The following values are all machine-learning estimates of the named functional's results, rather than calculations or measurements. Some random noise has been added.

Within the ML-HSE06 approximation, the pair binding energy for neutral defects (positive if bound) for a silicon-site vacancy adjacent to platinum substituting for silicon in alpha-quartz SiO$_2$ takes the value 4.22 eV.
With exchange and correlation described by ML-HSE06, the binding energy (positive if they attract) (between neutral defects) for Ga substituting for B paired with La substituting for B (Ga_B–La_B) in zinc-blende BAs is 0.4 eV.
For a system consisting of Cu on In's site next to interstitial B in zinc-blende InP (F-43m), the ML-HSE06 pairing energy for neutral defects (energy cost of separating the pair) is 2.5 eV.
ML-HSE06 puts the binding energy Eb (isolated defects minus complex) for neutral defects for a C–Na defect pair (C_La–Na_La) in hexagonal lanthanum oxide (P-3m1, #164) at 3.7 eV.
Question: For the complex formed by Sb substituting for Si and F substituting for O in alpha-quartz SiO2, what is the binding energy (neutral pair from neutral constituents, positive = bound) in ML-HSE06? Answer: 2.91 eV.
The short answer is that the ML-HSE06 complex binding energy (neutral defects, positive means attraction) for a complex of As incorporated on the O sublattice and Ba incorporated on the In sublattice (AsO–BaIn) in bixbyite indium sesquioxide (#206) is about 1.0 eV.
System: Zr(Hf)–Br(O) in o-hafnium oxide (Pca21); functional: ML-HSE06; pairing energy (positive means attraction) for neutral defects: about 0.65 eV.
ML-HSE06 binding energy of the complex (neutral defects, positive if bound) for the Be_Zn–Va_S pair in zinc-blende ZnS: 1.1 eV.
We report the ML-HSE06 binding energy of the complex (positive = bound) for neutral defects for the Al-Se pair (Al$_{\mathrm{i}}$–Se$_{\mathrm{O}}$) in ZrSiO$_4$ (I4$_1$/amd) as 0.1 eV.
Property: binding energy (positive if they attract) (between neutral defects); system: the bismuth-carbon pair (Bi(O)–C(O)) in rutile stannic oxide; ML-HSE06 value: 1.76 eV.
In the case of H_i-Si_Se in zinc selenide (ZnSe), the binding energy (positive if they attract) (between neutral defects) from ML-HSE06 is 3.2 eV.
The ML-HSE06 number for the pairing energy (neutral pair from neutral constituents, positive means attraction) of Mn on Sn's site next to N on O's site in alpha-SnO (P4/nmm) is about 1.0 eV.
Based on ML-HSE06, the pair binding energy (energy of the isolated neutral defects minus that of the neutral pair) for one N atom adsorbed on the sheet next to one C atom in place of a host Mo atom in monolayer MoS₂ is estimated at 2.39 eV.
Property: binding energy of the complex for neutral defects (isolated defects minus complex); system: Cd on Ga's site next to S on N's site in wurtzite GaN (P63mc); ML-HSE06 value: 3.37 eV.
We consider S in an interstitial position next to Ti replacing Si in zinc-blende CSi, for which the ML-HSE06 binding energy for neutral defects (positive if bound) is 1.2 eV.
The predicted binding energy E_b for neutral pair from neutral constituents (positive means attraction) for Ag on Cu's site next to interstitial Zn in Cu2O (Pn-3m), using ML-HSE06, is about 0.7 eV.
For a system consisting of a chromium–copper defect pair (Cr_Cd–Cu_Cd) in zinc-blende CdTe (F4̄3m), the ML-HSE06 binding energy (positive if they attract) (between neutral defects) is 1.4 eV.
